Estimates for ideal, clean interfaces

Pm-3m VIr3(110) on F-43m ZnS(110) by estimated r2SCAN+rVV10 (remark: this method failed a lab check: work of separation) -> work of separation 2.44 J/m²